These calculated values have been blurred a little, so none is exact

Calculations on C on Al's site next to F on O's site in corundum (Al2O3) with approximate HSE06 (remark: C_Al–F_O can rearrange into a lower defect) yield a charge-conserving binding energy for C_Al(-1) + F_O(+1) → C_Al–F_O(0) of 1.01 eV. Calculations on the V_Al defect and the Ca_Al substitutional defect side by side in wurtzite AlN (space group P63mc) with approximate HSE06 (remark: Ca_Al–v_Al can rearrange into a lower defect) yield a -2/-3 ionization level above the VBM of 2.56 eV. With approximate HSE06, we obtain for the 1NN complex of Be at a site normally held by Si with the Al_Si substitutional defect in 4H-SiC a distance of the -1/-2 level below the conduction band of 2.55 eV. Calculations on B interstitial, q = +3 in HfO2 (space group P21/c) (monoclinic) with approximate r2SCAN yield a migration energy (along [0 0 1]) of 1.12 eV. With approximate HSE06, we obtain for an empty Zr lattice site and the O monovacancy side by side in HfZrO4 (space group Pc) (an ordered alloy) (remark: v_O–v_Zr(-6) may not be converged) a ε(-4/-6) above the valence band maximum of 5.78 eV. Calculations on the 0 state of Ta_int in GaP (zinc-blende, unpaired electrons: 1) with approximate r2SCAN (remark: The search reached its limit of time before it had tried every likely hop, so a lower path is likelier than usual; If the spin changes on the way, to 3 unpaired electrons, the barrier in r2SCAN could be as low as 1.66 eV; If the spin changes on the way, to 3 unpaired electrons, the barrier in HSE06 could be as low as 1.70 eV) yield a migration barrier (in all three dimensions) of 1.68 eV. Calculations on a complex of F substituting for S and W replacing a Mo atom in 2H-MoS2 with approximate HSE06 yield a reaction energy gain for F_S(+1) + W_Mo(0) → F_S–W_Mo(+1) of -0.61 eV. Calculations on a nearest-neighbor pair of a vacant oxygen site and a missing hafnium atom in HfSiO4 (space group I41/amd) with approximate HSE06 yield a CBM-referenced depth of ε(0/-2) of 5.3 eV. With approximate HSE06, we obtain for the C_Si-Zn_Si pair in silicon a binding energy (positive if they attract) (C_Si(0) + Zn_Si(-2) → C_Si–Zn_Si(-2)) of 1.1 eV. With approximate HSE06, we obtain for a nearest-neighbor pair of interstitial O and Zr in place of one Si atom in α-quartz SiO2 a binding energy associated with Zr_Si(0) + O_i(0) → Zr_Si–O_i(0) of 0.36 eV. Calculations on the V_O defect in the first coordination shell of Sr on the Zr sublattice in baddeleyite (ZrO2) with approximate HSE06 yield a binding energy when E_F lies at the conduction band's bottom of -0.33 eV. With approximate HSE06, we obtain for a complex of an Al atom occupying a Ga site and O at a N site in wurtzite GaN (space group P63mc) a neutral-state association energy of -0.11 eV. Calculations on Mg on Al's site in rhombohedral LaAlO3 with approximate HSE06 yield a E(+1/0) − E_VBM of -0.1 eV. With approximate HSE06, we obtain for the interstitial Fe atom, q = +1 in WSe2 (space group P63/mmc) (bulk 2H, unpaired electrons: 3) a migration barrier (within the (0 0 1) plane) of 0.52 eV. Calculations on a vacant indium site in zinc-blende InP with approximate HSE06 (remark: v_In(0) can rearrange into a lower defect; the host may rearrange around v_In(0); v_In can rearrange into a lower defect) yield a transition level below conduction band (0/-1) of 0.79 eV. Calculations on one C atom in place of a host Si atom paired with substitutional P on the Si site at nearest-neighbour distance in β-Si3N4 with approximate HSE06 yield a transition level above valence band (-1/-3) of 4.67 eV. Calculations on Sn occupying one Ga site and C on the O sublattice side by side in beta-Ga2O3 (space group C2/m) with approximate HSE06 yield a binding energy (positive if they attract) (between neutral defects) of 1.06 eV. Calculations on F_O + V_O complex carrying total charge +3 in La2O3 (hexagonal) with approximate r2SCAN (remark: The guest and the vacancy have formal charges of one sign, so they may repel, and be kept together only by the definition) yield a kinetic barrier to long-range diffusion (within the (0 0 1) plane) of 0.31 eV.